Wherever a method is named below, the value is a machine-learned estimate of what it would give, not a calculation or measurement. Some random noise has been added.

The ML-predicted HSE06 pair stabilization energy (energy saved by combining two neutral defects into a neutral complex) for a defect pair in Si2N2O (Cmc21) with the Pt interstitial next to an extra F atom between lattice sites is 5.1 eV.
[ML-predicted r2SCAN] The best-site segregation energy (interface minus semiconductor interior) for an interstitial Li atom at the interface of FeB4 on Si(110) (remark: an idealized interface) is -0.41 eV.
System: Se on the Si sublattice paired with substitutional P on the Ge site at nearest-neighbour distance in SiGe (F-43m); functional: ML-predicted HSE06; pair binding strength (energy by which the neutral pair lies below its separate neutral constituents): 1.17 eV.
The defect binding energy (pair and separate parts all uncharged, positive means bound) obtained with ML-predicted HSE06 for a single F atom replacing Ge as a nearest neighbour of a single S interstitial in germanium is about 2.6 eV.
Q: What is the ML-predicted HSE06 binding energy for the Cu interstitial directly beside one Ni atom in an interstitial position in GaN (P63mc) (remark: all defects neutral)? A: about 1.9 eV.
ML-predicted r2SCAN film-substrate work of separation (including relaxation, with the impurity remaining on the surface where it is more stable) for Sn(100) on SnO2(101) (rutile structure) with Cl at an areal density of 2.8 nm^-2 between them (remark: not checked against measurements): about 0.54 J/m2.
The defect-defect binding energy for an added F atom on top of the layer next to Ca at a site normally held by Mo in monolayer MoSe2 (remark: all defects neutral), according to ML-predicted HSE06, is about 1.4 eV.
For interstitial O added to a complex of one vacancy and four Al on adjoining lattice sites in Si (remark: all defects neutral), the stepwise interstitial binding energy at the ML-predicted HSE06 level of theory is about 3.6 eV.
Note that the ML-predicted HSE06 association energy (energy released on pairing, with all species neutral) for substitutional C on the As site adjacent to the Re_Al substitutional defect in AlAs is 1.1 eV.
The entry for the O monovacancy next to Ga on the Ti sublattice in TiO2 (I41/amd) records the ML-predicted HSE06 neutral complex binding energy as 2.7 eV.
For the nearest-neighbour configuration of the Pt-on-Si substitution and a vacancy on the C sublattice in 4H-SiC (remark: all defects neutral), the ML-predicted HSE06 pair binding energy is 5.81 eV.
[ML-predicted HSE06] The stepwise interstitial binding energy for one Na atom in an interstitial position bound to a vacant site bordered by four Se in substitutional positions in germanium (remark: all defects neutral) is 2.1 eV.
For a film of W(110) on NbB(010) (CrB structure) with 0.83 ML of H at the interface (remark: not checked against measurements), we find the ML-predicted r2SCAN relaxed separation work to be 3.6 J/m².
With exchange and correlation described by ML-predicted r2SCAN+rVV10, the work of separation (relaxed separated slabs minus the joined interface, per unit area, with the impurity on its preferred side) for a layer of NiAl(110) on a substrate of YOF(0001) (rhombohedral oxyfluoride structure) with O at 0.75 monolayer coverage sandwiched between them (remark: this method failed a lab check: a work of adhesion's change between two substrates) is about 0.51 J/m².
The predicted interstitial-to-cluster binding energy for the defect in Ge made by adding an interstitial Cr atom to the vacancy-centred SbV cluster (remark: all defects neutral), using ML-predicted HSE06, is 2.73 eV.
ML-predicted HSE06 puts the full dissociation energy (cost of separating the cluster into a vacancy and individual dopants, all neutral) for the As2Al2V cluster in germanium at 3.67 eV.
Our ML-predicted HSE06 estimate of the pair binding energy for S at an interstitial site and Pt substituting for Ge side by side in GeO2 (P42/mnm) (remark: all defects neutral) is 0.85 eV.
Going by ML-predicted HSE06, the binding energy (drop in energy from two distant neutral defects to one neutral pair) for monolayer MoTe2 with Ge substituting for Te sitting right next to a single Na adatom should be 1.32 eV.
